# Approximate values from a learned model for possibly hypothetical materials

Y₂TaAs (space group Cmcm) was studied in ML-r2SCAN+rVV10, where its bulk modulus equals 88 GPa. Within ML-r2SCAN+U, with HSE06's ε∞, Mg₂NbP₃O₁₁ (space group I4₁md) is found to have a static dielectric constant of 7.1. The (102) surface of La3In (space group P4/mmm) was studied in ML-r²SCAN, where its work function equals 3.03 eV. LiAlCr₂V₂O₈ (space group C222₁) was studied in ML-r2SCAN+U and HSE06, where its static dielectric constant equals 11.4. amorphous Sb43Ge12B4S41 was studied in ML-r2SCAN+rVV10 (remark: a learned potential made the glass), where its density equals 4.41 g/cm³. Within ML-r2SCAN+rVV10 with HSE06 band edges, the antifluorite-structured Na₂O (111)/Co (0001) interface is found to have an electron barrier of 2.55 eV. Within ML-r²SCAN, Sc₃Al₂IrO₁₀ (space group P1̄) (remark: without LO-TO splitting) is found to have a highest zone-center phonon frequency of 776 cm⁻¹. the (101̄1) CsSmS₂ surface (space group R3̄m) (from the bulk band edges) was studied in ML-r2SCAN+rVV10 (remark: 4f levels left out), where its ionization potential equals 4.32 eV. W₂Ag₃Ga₂ (space group R3m) was studied in ML-r²SCAN, where its formation energy equals 0.12 eV per atom. Within ML-r²SCAN, Na₃RuIn₃O₈ (space group R3̄m) is found to have a hole mass of 4.9 m_e. Within ML-r²SCAN, Cr₄Ge₂B (space group I4/mcm) is found to have a shear modulus of 91 GPa. trigonal Mg₃Sb₂ (101̄1) with a L12 NbRh₃ (111) overlayer was studied in ML-r2SCAN+rVV10 (remark: this method failed a lab check), where its work of separation equals 2.14 J/m².